Estimates for ideal, clean interfaces

Sr(111)/MoSi-terminated Mo$_{3}$Si(001) interface
functional: surrogate r2SCAN+rVV10
remark: this method has passed no lab check, and failed one on pairs that react
work of separation (WoS): 2 J/m2